formula & space group & method & result \\
\hline
neodymium tin nitride Nd₃SnN₂ & P6₃/mmc, No. 194 & ML-r²SCAN & absorption of a small sphere in water (700 to 1350 nm) 6.52 μm²/μm³ \\
rhombohedral Ge₄As₂Te₇(0001) grown on orthorhombic Sb₂Se₃(100) & - & ML-r2SCAN+rVV10 & shortest distance across 3.56 Å \\
Ni6InAs & P6/mmm & ML-r²SCAN & resistivity times mean free path along worst axis 24.7 ×10⁻¹⁶ Ω m² \\
BiLaSe3 & R3m & ML-HSE & reflectance below the gap 0.264 \\
LiBe₃H₁₈Ir₆Cl₅ & C2/m, No. 12 & ML-r2SCAN+rVV10 & electron mass (along c) 1.12 m_e \\
barium iron oxide Ba₃Fe₂O₆ & P2₁/c, No. 14 & ML-r2SCAN+U & largest atomic moment 3.68 μB \\
Gd-Pd-Ga compound GdPd₂Ga & Pnma, No. 62 & ML-r²SCAN & states at the Fermi level 0.513 per eV per atom \\
ZrTa2Rh3 & P4/mmm & ML-r²SCAN & daylight through a 10 nm film 20.7 % \\
NaTlBi₂Se₃S & P2₁/c, No. 14 & ML-r2SCAN+rVV10 & highest phonon frequency 258 cm-1 \\
potassium strontium telluride K₂Sr₂Te₃ & R-3m, No. 166 & ML-r²SCAN & electron Frohlich coupling 2.16 \\
interface of Si₀.₆₈₇₅Ge₀.₃₁₂₅ with Al₀.₃₁₂₅Ga₀.₆₈₇₅As on a (001) Al₀.₈₇₅Ga₀.₁₂₅As substrate & - & ML-HSE06 + spin-orbit coupling & predicted second layer's gap 1.63 eV \\
Ag8O4In & C2/m & ML-r²SCAN & resistivity times mean free path along best axis 26.5 ×10⁻¹⁶ Ω m² \\
hafnium manganese germanide Hf₂Mn₂Ge & P4/mbm, No. 127 & ML-r²SCAN & plasmonic quality −ε1/ε2 at 633 nm 0.04 \\
lithium cerium copper phosphide LiCeCu₂P₂ & P-3m1, No. 164 & ML-r²SCAN & interband ε2 (3 eV) 11.5 \\
MnThS2 & Cmce & ML-r2SCAN+rVV10 & resistivity times mean free path along best axis 23.2 ×10⁻¹⁶ Ω m² \\
Rb₂Mn₃Al₈In₃Br₈ & R-3m, No. 166 & ML-r2SCAN+U+rVV10 & magnetisation 0.008 T \\